Approximate values from a learned model for real and hypothetical materials

We ran ML-r²SCAN+rVV10 on the neutral holmium vacancy (V_Ho) in HoTe (space group Fm-3m, cubic) (at the Ho-rich extreme) and found that its defect formation enthalpy ΔH_f is -0.04 eV.

When chlorine in an interstitial position (Clᵢ) in MgCd₃Te₄ (space group Amm2, orthorhombic) (under the most favorable growth conditions for the defect) is calculated with ML-r²SCAN+rVV10 with HSE06 band edges (remark: further charges may be stable), the formation energy (E_F = E_g/2) is 1.84 eV.

We ran ML-PBEsol on Fe5Pd2Al3 (space group R-3m) and found that its room-temperature resistivity is 18.2 micro-ohm cm.

When the (10-11) surface of UCr6Te3Se2 (space group P-6m2) is calculated with ML-r²SCAN+rVV10, the surface formation energy is 0.83 J m-2.